Machine-learning estimates, not calculations

Ti3SiC2(0001) [P6_3/mmc] on a Nb2C(011) [Pnma] substrate; estimated r²SCAN+rVV10; work per unit area to separate the interface into two free surfaces: 3.47 J/m2
IrSi(011) [Pnma] on a NaInS2(10-11) [R-3m] substrate; estimated r²SCAN+rVV10 (remark: this method failed a lab check: work of separation); work per unit area to separate the interface into two free surfaces: 0.85 J/m2
Sr(111)/Ta2O5(111) (B-type pentoxide structure) interface; estimated r²SCAN+rVV10 (remark: this method failed a lab check: a work of adhesion's change between two substrates); reversible work per unit area to separate the interface into two free surfaces: 1.57 J/m2
LiI(100) [Fm-3m] on a BN(110) [F-43m] substrate; estimated r²SCAN+rVV10; work per unit area to separate the interface into two free surfaces: 0.26 J/m2